Estimates, from a fitted model

Columns: ML-estimated E_g [eV]; ML-estimated elastic modulus [GPa]
Zn$_{0.3}$Ni$_{0.7}$O = 3.53 202
Cs$_3$Sb$_{0.73}$Bi$_{1.27}$Cl$_9$ = 2.84 19.6
BaZn2CdS4 = 3.05 68
Mg2B4H5NO9 = 6.28 110
LaTaPb$_2$O$_6$ = 3.19 116
Ba$_{0.9}$Sr$_{0.1}$S = 3.70 66
KMnIrO$_4$ = 0.62 82
K$_2$VAg$_7$S$_7$ = 1.36 32.2